GdCa4B3S10 (ML-estimated thermal conductivity: 1.15 W/m·K)
Al4MgSe7 (space group Pc, #7) (ML-estimated thermal conductivity: 2.58 W/m·K)
ZnS0.1O0.9 (ML-estimated thermal conductivity: 11.5 W/m·K)
NbFeSn (ML-estimated thermal conductivity: 7.0 W/m·K)